A fitted model's guesses (not simulated directly):

ML-r²SCAN+rVV10 run on PbZnO₆H₆ [P1̄] finished: distance to the next conduction band = 2.63 eV
ML-r2SCAN run on Ni₂Cu₇In₂Yb [Cmcm] finished: size of the spin polarisation at Fermi level = 4.6 %